# Output of a DFT surrogate for real and hypothetical materials (not calculations)

We ran ML-r²SCAN on ZnNi4 [I4/mmm] and found that its spin polarisation of current is 51 %.

We ran ML-r²SCAN on RhFeRuPt [Pmmm] and found that its spin polarisation of current is 1 %.

We ran ML-r²SCAN on CoPdAl5 [P4/mmm] and found that its spin polarisation of current is 20 %.

We ran ML-r²SCAN on Ta3V4CuSi2Mo2 [I4/mmm] and found that its spin polarisation of current is -2 %.

When NiPd2B [Pnma] is calculated with ML-r²SCAN, the spin polarisation of current is 22 %.

We ran ML-r2SCAN+rVV10 on CdNi18Sb2Te6 [Imma] and found that its spin polarisation of current is 15 %.

When Hf10Fe5Ag5Pd8Rh12 [Cm] is calculated with ML-r²SCAN, the spin polarisation of current is 18 %.

We ran ML-r²SCAN on Ti2MnCo2PtRh2 [Fm-3m] and found that its spin polarisation of current is 51 %.

We ran ML-r²SCAN on TiMnRu2Ni2Ga2 [P-4m2] and found that its spin polarisation of current is 38 %.

When CuMg2MnS4 [I-42m] is calculated with ML-r²SCAN, the spin polarisation of current is 100 %.

When Mo3VO8 [R-3m] is calculated with ML-r2SCAN+rVV10, the spin polarisation of current is 97 %.

We ran ML-r²SCAN on Ta3Sn2Ru [P4/mmm] and found that its spin polarisation of current is 3 %.

When Fe2Cu8Ni2RuRh [R3m] is calculated with ML-r²SCAN, the spin polarisation of current is 48 %.

When ScHfNi2 [Fm-3m] is calculated with ML-r²SCAN, the spin polarisation of current is 8 %.

We ran ML-r²SCAN on ZrMnGa [P-62m] and found that its spin polarisation of current is 26 %.

When Zn4CoPt5 [P4/mmm] is calculated with ML-r²SCAN, the spin polarisation of current is 39 %.